ML estimates for real and hypothetical materials

According to ML-r²SCAN, LaNiZnAl2 in I-4m2 has an elastic stiffness constant C44 of 43.2 GPa.
At the ML-r²SCAN+U level, a tetragonal CrTiTaO₆(100) slab in P4₂nm, tetragonal shows an occupied surface-state level above the bulk VBM of 0.419 eV.
According to ML-r²SCAN, orthorhombic Sr₂Ga₂Sn₂W₃Au₂ in Pnma, orthorhombic has an interband imaginary permittivity ε″ at 1.25 eV of 21.4.
According to ML-HSE06 with spin–orbit coupling, the In₀.₃₇₅Ga₀.₆₂₅As/ZnS₀.₆₂₅Se₀.₂₅Te₀.₁₂₅ heterojunction on a (001) ZnSe substrate has an estimated band gap of the second layer of 2.37 eV.
At the ML-r²SCAN level, tetragonal Y₈ErGa₂Cu₃ in I4/mmm, tetragonal shows an interband imaginary permittivity ε″ at 5 eV of 6.45.
At the ML-r²SCAN level, monoclinic SrCu(OH)₂I₂ in Cm, monoclinic shows a mh* (DOS) of 3.27 mₑ.
At the ML-r²SCAN and r²SCAN+rVV10 level, orthorhombic Ba₈Sr₄Sb₄AsN₃ in Cmc2₁, orthorhombic shows a double refraction of 0.060.
According to ML-r²SCAN shifted to the HSE06 gap with spin–orbit coupling, tetragonal Fr₂ThAt₆ in I4̄2m, tetragonal has an estimated onset–gap separation (E_onset − E_gap) of 0.114 eV.
At the ML-r²SCAN level, hexagonal TaNbGaC in P6̄m2, hexagonal shows a Young's modulus (Y) of 284 GPa.
At the ML-r²SCAN+rVV10 level, monoclinic AgGdHg₃₀Se₈S₂₄ in Cm, monoclinic shows a cohesive energy of 2.27 eV/atom.
According to ML-r²SCAN, orthorhombic InCr₄ in Imma, orthorhombic has a width of the energy range where the principal components of Re ε differ in sign of 0.000 eV.
At the ML-r²SCAN+U+rVV10 shifted to the HSE06 gap level, trigonal KSnIrBr₆ in P312, trigonal shows a birefringence value (Δn) at λ = 589 nm of 0.105.
According to ML-r²SCAN, monoclinic dizirconium oxide phosphate in C2/m, monoclinic has a sum of IR intensities of 15244 km/mol.
According to ML-r²SCAN, Au3Sn4 in C2/m has an elastic stiffness constant C44 of 23.1 GPa.
According to ML-r²SCAN, monoclinic Ga₆Nb₂Al in C2/m, monoclinic has a bulk-to-shear modulus ratio of 1.53.
According to ML-r²SCAN+rVV10, orthorhombic Tl₂LiSnCl₅ in Cmc2₁, orthorhombic has a SOC-corrected cohesive energy of 2.99 eV/atom.